Rough figures, taken from calculations and perturbed at random.

With approximate hybrid DFT (HSE06), the pair binding energy (positive if bound) for neutral defects for a complex of a vacant Si site and a F dopant on a C site in 4H-SiC (remark: v_Si can rearrange into a lower defect) is about 5.64 eV.
Estimated pair binding energy (positive if bound) for neutral defects for a complex of H at an interstitial site and an Y dopant on a Hf site in baddeleyite-type HfO₂ (approximate hybrid DFT (HSE06)): 5.08 eV.
Result for Al on Ga's site next to N on O's site in InGaZnO4 (P2/m, an ordered alloy), approximate hybrid DFT (HSE06) level, pair binding energy (positive if bound) for neutral defects: 0.0 eV.
The approximate hybrid DFT (HSE06) data give the pair binding energy (positive if bound) for neutral defects for a complex of a substitutional Te dopant and a substitutional C dopant in diamond cubic Si (No. 227) as 1.0 eV.
For the pair binding energy (positive if bound) for neutral defects for a complex of F at an interstitial site and a Ge dopant on a Zr site in monoclinic ZrO₂ (No. 14) (remark: Ge_Zr–F_i can rearrange into a lower defect; the host may rearrange around F_i(0); F_i can rearrange into a lower defect), the approximate hybrid DFT (HSE06) value is about 0.20 eV.
The entry for a complex of a N dopant on an O site and a Ca dopant on an Y site in bixbyite Y₂O₃ records the approximate hybrid DFT (HSE06) pair binding energy (positive if bound) for neutral defects as about 1.48 eV.
The pair binding energy (positive if bound) for neutral defects for a complex of a Te dopant on a P site and a Cd dopant on a Ga site in zinc-blende GaP, according to approximate hybrid DFT (HSE06), is about 2.57 eV.
